Estimates from a network trained on simulations for known or invented materials (not first-principles results):

crystal, theory, remark, electron barrier from the first layer into the second [eV]
"junction between InₓGa₁₋ₓN (x = 0.1875) and In₀.₁₂₅Al₀.₃₇₅Ga₀.₅N, strained to GaN (0001)", ML-HSE06+SOC, this method failed a lab check, 0.58